Surrogate-model predictions

According to ML-r²SCAN+rVV10, R-3m RbTmO2(10-14) on I41/amd TiO2(101) has a work of separation per unit area of 1 J m⁻².